Calculated results with some random noise added

approximate HSE06 gives the Ca_Al-V_Al complex in wurtzite AlN (remark: Ca_Al–v_Al(+1) can rearrange into a lower defect; the host may rearrange around Ca_Al–v_Al(+1); the host may rearrange around Ca_Al–v_Al(0); Ca_Al–v_Al can rearrange into a lower defect) a ε(+1/0) referenced to the valence band edge of 1.54 eV.
approximate HSE06 predicts that the 1NN complex of a single Ga atom replacing Zr with one Ti atom in place of a host Zr atom in monoclinic ZrO2 (P21/c) has a (-1/-2) level measured from the valence band maximum of 3.97 eV.
approximate HSE06 gives Lu replacing a Hf atom next to an extra, interstitial Cu atom in monoclinic HfO2 (P21/c) a fixed-charge binding energy (q = +2) of 0.88 eV.
approximate HSE06 gives a complex of Ge in place of one Si atom and a N interstitial in diamond cubic Si (Fd-3m) a transition level below conduction band (0/-1) of 0.02 eV.